Predictions of a model fitted to DFT for known or invented materials (not calculations).

Q: What does ML-DFT (r2SCAN) give for HfZnCoSn3 (P4/mmm)?
A: The perceptual lightness L* is 80.

Task: estimate the ML-DFT (r2SCAN) result for CaYIr2In4 (Immm).
Answer: perceptual lightness L* 76